Surrogate-model predictions

Q: What does estimated r2SCAN+rVV10 give for a LaSn3 (110) [Pm-3m]/InSb (110) [F-43m] stack (remark: this method failed a lab check: work of separation)?
A: The work of interfacial separation is 1.23 J m⁻².